Task: estimate the ML-r²SCAN result for Fe3Mo on amorphous ZrO2 (remark: a learned potential made the glass).
Answer: work of separation with slabs frozen at the interface geometry 2.58 J/m2

Q: What does ML-r²SCAN give for the (001) facet of TmRuB2 (Pnma)?
A: The specific surface energy is 2.51 J/m2.